Output of a DFT surrogate for possibly hypothetical materials.

formula; space group; method; remark; result
amorphous SiO2/HfO2 with an oxide layer of 50% Al and 50% Ti; -; ML-DFT-r2SCAN; "a learned potential made the glass; this method failed a lab check; the HfO2 is largely crystalline"; Vth change 0.081 V
Ca4P2O(101) on CaSO4(010); -; ML-r2SCAN+rVV10 with HSE06 band edges; -; valence band offset E_v(film) − E_v(substrate) 4.94 eV
amorphous Mg24As38S27Si11; -; ML-r2SCAN+rVV10; a learned potential made the glass; modulus of elasticity 42.0 GPa
TiGe5As2S9O6; P-1; ML-HSE06+D3; -; predicted energy gap 2.66 eV